ML-r²SCAN gives YCuS2 (space group P-421m) an elastic constant C44 of 36 GPa.
ML-r²SCAN predicts that Rb4(O2)3 (space group Fdd2) has a Pugh ratio (K/G) of 2.5.
ML-r²SCAN predicts that Ta2Co3Ni3W5 (space group R-3m) has a lowest volume plasmon energy Ep of 20 eV.
ML-r²SCAN predicts that Ba2Pd6SiRh (space group I4) has a spectral reflectance R(λ) at 650 nm of 53 %.